Estimates for ideal, clean interfaces

Formula & Functional & Remark & Work of separation [J/m²] \\
\hline
tetragonal MnIr(101)/trigonal SrGeTeO6(11-20) junction & ML-estimated r2SCAN+rVV10 & this method failed a lab check: work of separation & 2.5 \\
Pm-3m NiAl(110) on P63/mmc PdTe(10-11) & ML-estimated r2SCAN+rVV10 & - & 1.99 \\
cubic Nb3Au(110)/rhombohedral RbIO3(11-20) junction & ML-estimated r2SCAN+rVV10 & this method failed a lab check: work of separation & 4.53 \\
Sr(111) on LiAlO2(100) & ML-estimated r2SCAN+rVV10 & this method failed a lab check: a work of adhesion's change between two substrates & 0.36 \\
orthorhombic BaPd(010)/hexagonal Ta2GaC(0001) junction & ML-estimated r2SCAN+rVV10 & - & 1.42 \\
orthorhombic CdUO4(010)/tetragonal AgInS2(110) junction & ML-estimated r2SCAN+rVV10 & - & 0.62 \\
Sr(001) on SrO-terminated SrTiO3(001) & ML-estimated r2SCAN+rVV10 & this method failed a lab check: a work of adhesion's change between two substrates & 0.54 \\
Pm-3n Nb3Sn(100) on Fm-3m ScB12(100) & ML-estimated r2SCAN+rVV10 & - & 4.97 \\
cubic SrMg(110)/trigonal Zr5Te6(10-11) junction & ML-estimated r2SCAN+rVV10 & - & 1.09 \\
cubic ZrRh3(110)/orthorhombic SrSn(111) junction & ML-estimated r2SCAN+rVV10 & - & 2.9 \\
trigonal SnSe2(0001)/cubic CaTe(100) junction & ML-estimated r2SCAN+rVV10 & - & 0.31 \\
cubic TmIn3(110)/monoclinic SrGa4O7(001) junction & ML-estimated r2SCAN+rVV10 & this method failed a lab check: work of separation & 2.08 \\
C2/m TaSb2(20-1) on P42/mnm MoO2(101) & ML-estimated r2SCAN+rVV10 & - & 1.22 \\
rhombohedral Y2C(0001)/trigonal HfS2(0001) junction & ML-estimated r2SCAN+rVV10 & this method failed a lab check: work of separation & 2.73 \\
P63/mcm Zr5Al3C(0001) on P6/mmm VB2(10-11) & ML-estimated r2SCAN+rVV10 & - & 4 \\
cubic HoAs(100)/hexagonal YSF(10-10) junction & ML-estimated r2SCAN+rVV10 & this method failed a lab check: work of separation & 0.65 \\
tetragonal CuAu(001)/rhombohedral CuAlO2(01-12) junction & ML-estimated r2SCAN+rVV10 & this method failed a lab check: work of separation & 1.44 \\
Ir(111) on HfC(110) & ML-estimated r2SCAN+rVV10 & this method has passed no lab check, and failed one on pairs that react & 4.98 \\
hexagonal Tm(10-11)/hexagonal Hf(0001) junction & ML-estimated r2SCAN+rVV10 & - & 2.89 \\
tetragonal FePt(001)/cubic BaMoO3(100) junction & ML-estimated r2SCAN+rVV10 & - & 2.94 \\
Pm-3m SrMg(100) on Fm-3m HfO2(111) & ML-estimated r2SCAN+rVV10 & this method failed a lab check: work of separation & 1.08 \\
cubic RbCl(100)/trigonal Rb2PtC2(10-10) junction & ML-estimated r2SCAN+rVV10 & - & 0.18 \\
cubic PdCu3(100)/hexagonal ZrNi3(0001) junction & ML-estimated r2SCAN+rVV10 & - & 3.79 \\
monoclinic Lu2WO6(001)/orthorhombic Ca3SiO(001) junction & ML-estimated r2SCAN+rVV10 & - & 1.73 \\
P4/mbm V3B2(100) on Cmcm Hf3AlN(021) & ML-estimated r2SCAN+rVV10 & - & 4.88 \\
orthorhombic NiSi(001)/monoclinic LaNbO4(22-1) junction & ML-estimated r2SCAN+rVV10 & this method failed a lab check: work of separation & 1.15 \\
cubic TiRu(100)/orthorhombic RuAs2(001) junction & ML-estimated r2SCAN+rVV10 & this method failed a lab check: work of separation & 3.75 \\
tetragonal NbGa3(112)/monoclinic TaSb2(10-1) junction & ML-estimated r2SCAN+rVV10 & - & 1.44 \\
cubic ThN(100)/orthorhombic BaBr2(100) junction & ML-estimated r2SCAN+rVV10 & this method failed a lab check: work of separation & 0.65 \\
cubic K(110)/cubic Cu3VSe4(100) junction & ML-estimated r2SCAN+rVV10 & this method failed a lab check: work of separation & 1.1 \\
orthorhombic YGe(001)/cubic YMg(110) junction & ML-estimated r2SCAN+rVV10 & - & 1.95 \\
cubic Pb(100)/cubic IrP3(100) junction & ML-estimated r2SCAN+rVV10 & this method failed a lab check: work of separation & 1.01 \\